Machine-learning estimates, not calculations

Task: estimate the ML-r2SCAN+rVV10 result for I41/amd Sn(101) on Pnma Co2Si(100).
Answer: work of separation 3.28 J/m²

Task: estimate the ML-r2SCAN+rVV10 result for P-3m1 Ta2C(10-10) on P42/mnm IrO2(110).
Answer: work of separation 5.81 J/m²

Q: What does ML-r2SCAN+rVV10 give for holmium monotelluride (100) (Fm$\bar{3}$m) deposited on Zr$_5$Al$_3$C(10$\bar{1}$0) (P6$_3$/mcm)?
A: The work of separation is 1.57 J/m².

Q: What does ML-r2SCAN+rVV10 give for VFeSb(110) (F$\bar{4}$3m) deposited on cadmium tin phosphide (110) (I$\bar{4}$2d)?
A: The work of separation is 2.43 J/m².

Task: estimate the ML-r2SCAN+rVV10 result for Ni$_3$Sn$_4$(001) (C2/m) deposited on MnGa(001) (P4/mmm).
Answer: work of separation 3.39 J/m²

Task: estimate the ML-r2SCAN+rVV10 result for Ag$_3$Sn(001) (Pmmn) deposited on tungsten ditelluride (001) (Pmn2$_1$).
Answer: work of separation 0.64 J/m²

Q: What does ML-r2SCAN+rVV10 give for Pnma CoB(210) on C2/m Ni3Sn4(100)?
A: The work of separation is 3.03 J/m².

Q: What does ML-r2SCAN+rVV10 give for Pnma Ca3SiO(100) on P42/mnm MnF2(100)?
A: The work of separation is 1.69 J/m².

Task: estimate the ML-r2SCAN+rVV10 result for titanium aluminide (101) (P4/mmm) deposited on zirconium disulfide (0001) (P$\bar{3}$m1) (remark: this method failed a lab check: work of separation).
Answer: work of separation 1.44 J/m²

Task: estimate the ML-r2SCAN+rVV10 result for Ti$_3$AlC(100) (Pm$\bar{3}$m) deposited on lanthanum bismuthide (100) (Fm$\bar{3}$m).
Answer: work of separation 1.54 J/m²

Task: estimate the ML-r2SCAN+rVV10 result for technetium(10$\bar{1}$1) (P6$_3$/mmc) deposited on KSnAs(10$\bar{1}$0) (P6$_3$mc) (remark: this method failed a lab check: work of separation).
Answer: work of separation 2.18 J/m²

Q: What does ML-r2SCAN+rVV10 give for scandium niobate (010) (P2/c) deposited on beryllium sulfide (100) (F$\bar{4}$3m)?
A: The work of separation is 1.93 J/m².

Task: estimate the ML-r2SCAN+rVV10 result for diiron boride (211) (I4/mcm) deposited on palladium(110) (Fm$\bar{3}$m).
Answer: work of separation 4.06 J/m²

Q: What does ML-r2SCAN+rVV10 give for Ni$_3$Sn$_4$(20$\bar{1}$) (C2/m) deposited on yttrium phosphide (100) (Fm$\bar{3}$m)?
A: The work of separation is 1.42 J/m².

Task: estimate the ML-r2SCAN+rVV10 result for Ni(111) on MgSiN2(100) (β-NaFeO2 structure) (remark: this method failed its lab check).
Answer: work of separation 2.39 J/m²

Task: estimate the ML-r2SCAN+rVV10 result for Mo$_5$Ge$_3$(100) (I4/mcm) deposited on zirconium monogermanide (001) (Pnma).
Answer: work of separation 2.21 J/m²